Estimates, from a fitted model

For each compound: ML-estimated band gap energy [eV]; ML-estimated bulk modulus [GPa]; ML-estimated melting point [kelvins]
Be3SbN is 0.88 103 1515
In0.6Bi0.4Cl is 1.77 22.2 562
Pnma Ge0.4Eu0.6S is 1.47 44.8 1401
Be2Sn2AsP3 is 1.46 75 1313
Ba3As0.8P2.2ClO10 is 5.70 63 1559
Mg2Ta2O7 is 4.36 153 1943
TeO is 2.18 33.5 919
Si2GePAuO10 is 3.31 41.9 1148